Compound; Space group; System; Method; Remark; Ionization energy [eV]
Sr9V4Ni6Mo2O31(02-21) slab; R32; from the bulk band edges; ML-DFT (r2SCAN); -; 5.7
La4Sn3O12(11-23) slab; R-3; from the bulk band edges; ML-hybrid DFT (HSE06); -; 6.7
SrEu2Sb2PdO11(001) slab; P-1; from the bulk band edges; ML-DFT (r2SCAN); -; 5.2
B2O3(10-10) slab; P3_2; from the bulk band edges; ML-hybrid DFT (HSE06); -; 9.7
RbSbAs2(110) slab; C2/c; from the bulk band edges; ML-r²SCAN+rVV10; -; 3.4
NiO(112) slab; P4_2/mmc; from the bulk band edges; ML-DFT (r2SCAN); -; 4.9
Sr2ZrO4(110) slab; Cmce; from the bulk band edges; ML-hybrid DFT (HSE06); -; 6.2
Pr3Sc5Tl4Mo6O32; P-1; (100) surface, from the bulk band edges; ML-hybrid DFT (HSE06); 4f levels left out; 6.9
ScVO4(100) slab; I4_1/amd; from the bulk band edges; ML-hybrid DFT (HSE06); -; 9.0
Si2SO3(21-34) slab; R-3; from the bulk band edges; ML-DFT (r2SCAN); -; 7.7
Cs2AgCl3; Pnma; (101) surface, from the bulk band edges; ML-hybrid DFT (HSE06); -; 6.0
Ra3CdTa2O9(01-12) slab; P-3m1; from the bulk band edges; ML-DFT (r2SCAN); -; 5.7
Ca3UO6; P21/c; (010) surface, from the bulk band edges; ML-hybrid DFT (HSE06); -; 7.1
CaCrCuSe3(001) slab; P2_1/m; from the bulk band edges; ML-hybrid DFT (HSE06); -; 5.4
PbI2; C2/m; (100) surface, from the bulk band edges; ML-hybrid DFT (HSE06); -; 6.7
K2Li2Y6B4O17; Imm2; (141) surface, from the bulk band edges; ML-hybrid DFT (HSE06); -; 6.4
HeSr3Al2O6; I4/mmm; (103) surface, from the bulk band edges; ML-hybrid DFT (HSE06); -; 4.7
SrInO(BO3); Pccn; (110)-oriented surface, from the bulk band edges; ML-hybrid DFT (HSE06); -; 6.7
C18H15ClO4(101) slab; P2_1; from the bulk band edges; ML-DFT (r2SCAN); -; 5.8
spinel Y2MgSe4(111) slab; -; from the bulk band edges; ML-hybrid DFT (HSE06); -; 5.4
Al2GeO4(100) slab; P2_1/c; from the bulk band edges; ML-DFT (r2SCAN); -; 6.6
Pa2O2SeS2; R-3m; (10-11) surface, from the bulk band edges; ML-hybrid DFT (HSE06); -; 6.3
RbKC2(100) slab; Pnma; from the bulk band edges; ML-hybrid DFT (HSE06); -; 4.3
Hg3PI3(310) slab; I4_132; from the bulk band edges; ML-r²SCAN+rVV10; -; 6.1